Crystal, Symmetry, Functional, Interband ε2 (5 eV)
Ca3IrPt2ZnIn2, Amm2, ML-DFT (r2SCAN), 4.83
Au4Cu5Pt, P4/mmm, ML-DFT (r2SCAN), 4.99
Ni2GeSeS2, Imm2, ML-DFT (r2SCAN), 5.80
Zn2Ta3N, P4132, ML-DFT (r2SCAN), 9.7
GaAuLa, P-62m, ML-DFT (r2SCAN), 7.50
Pd2TmSi2, I4/mmm, ML-DFT (r2SCAN), 7.36
Mg2Zn4AgSn2, I4/mmm, ML-DFT (r2SCAN), 2.37
SrRh2Ga9, P6/mmm, ML-DFT (r2SCAN), 7.47
Ba4Si3HgPt, I4mm, ML-DFT (r2SCAN), 5.87
Rh2ZrCu, Pm, ML-DFT (r2SCAN), 11.0
Ag5RhCu, P4/mmm, ML-DFT (r2SCAN), 4.38
Hf2AsTe2, R-3m, ML-r²SCAN+rVV10, 9.9
Mo2Co5P, Pbam, ML-DFT (r2SCAN), 9.3
CuPtMn, Cmc21, ML-DFT (r2SCAN), 6.78
In2Ni5Ca, Immm, ML-DFT (r2SCAN), 5.50
GaRh5La3, Imma, ML-DFT (r2SCAN), 9.0